Estimates, from a fitted model

compound | ML-estimated highest optical phonon frequency [cm⁻¹]
KGeF6: 650
Cu2FeSnO4: 680
Ba₀.₉Eu₀.₁B₆: 1200
LaMnSiH: 890
Cd2Al2S5: 550
CaMnH₉: 2100
Ba₀.₉₄Pb₀.₀₆Co₃P₄O₁₄: 1200
LaTeBr (space group P4/nmm): 180
Sb₀.₀₆W₀.₉₄S₂: 460
TiTl₂Ga₃F₁₅: 700
NaRu: 320
SrH2CBrO3: 3200
Ba₃NaAsF₁₂: 620
Sm₂MgMnO₆: 680
NbPb₂O₅: 860
Cs₂ZnGeO₄: 790
Gd₀.₉Eu₀.₁H₃O₃: 3400
La(HF)(AuF₄)₂F: 1100
GeNa₂Te₃: 250
Li₃ZnH₅: 1500
YFe3(BO3)4: 1300
Cd₀.₁₄Hg₀.₈₆Se: 190
LiBr₀.₃Cl₀.₇: 230
Na₅Nd₄Si₄O₁₆F: 970